Neither calculated nor measured, every value below is a machine-learned model's estimate of what the named method would find. Some random noise has been added.

Q: What is the surrogate HSE06 neutral-pair binding energy for the nearest-neighbour pair of interstitial W and Zr at an interstitial site in SiGe? A: about 1.2 eV.
For monoclinic HfO2 containing the Bi-on-O substitution and vanadium at an interstitial site as nearest neighbours, the surrogate HSE06 pair dissociation energy (energy needed to split the neutral pair into isolated neutral defects) is 2.7 eV.
For the defect-defect binding energy of an empty W lattice site directly beside vanadium at a site normally held by W in bulk 2H-WSe2 (remark: all defects neutral), surrogate HSE06 yields about 0.2 eV.
The surrogate HSE06 functional places the neutral complex binding energy for interstitial N paired with vanadium at a site normally held by Si at nearest-neighbour distance in silicon at 2.7 eV.
In this work, the work of separation after relaxation for the Al(111)-on-rock salt-type LiF(001) interface carrying C at a coverage of 0.92 ML (remark: this method failed a lab check: a work of adhesion's change between two substrates) at the surrogate r2SCAN+rVV10 level is 0.2 J/m2.
As for the P_Si substitutional defect at the plane of contact between GdSi and Si(110) (remark: an idealized interface), the solute segregation energy (energy with the dopant at its preferred interface site less that with it in the semiconductor) with surrogate r2SCAN comes out at about -0.71 eV.
Surrogate HSE06 | the 1NN complex of Cd occupying one Ge site with a single Pt atom replacing Ge in germanium | pair binding strength (energy by which the neutral pair lies below its separate neutral constituents) | 0.63 eV
With exchange and correlation described by surrogate HSE06, the binding energy (separated minus paired, all defects neutral) for the 1NN complex of substitutional N with interstitial Ru in Si (Fd-3m) is 1.76 eV.
In the case of a substitutional Be atom at the interface of SiGe(001) with an overlayer of Gd (hcp) (remark: an idealized interface), the dopant segregation energy from surrogate r2SCAN is -1.3 eV.
If surrogate r2SCAN is used for In on a host lattice site where Mo3Si meets Ge(111) (remark: an idealized interface), the resulting interfacial dopant segregation energy is about -0.8 eV.
Result for Mg occupying one Si site at the plane of contact between Ta2Ni and Si(001) (remark: an idealized interface), surrogate r2SCAN level, interfacial dopant segregation energy: about -3.5 eV.
Surrogate r2SCAN | an extra Ti atom between lattice sites at the Si(110) face beneath a layer of Nb3Sn (remark: an idealized interface) | segregation energy (minimum dopant energy over interface sites minus its energy within the semiconductor) | about -2.07 eV
The surrogate HSE06 data give the total binding energy (neutral cluster relative to all its separate neutral parts, positive if bound) for a complex of one vacancy and one Mg and one Te on adjoining lattice sites in silicon as 5.4 eV.
For the dopant-decorated vacancy B2MgV in silicon (remark: all defects neutral), the total binding energy expected from surrogate HSE06 is 3.6 eV.
When a substitutional Sb atom at the interface that Si(001) forms with amorphous Y0.8Al0.2O1.5 (remark: an idealized interface; a learned potential made the glass) is treated with surrogate r2SCAN, the solute segregation energy (energy with the dopant at its preferred interface site less that with it in the semiconductor) is -0.1 eV.
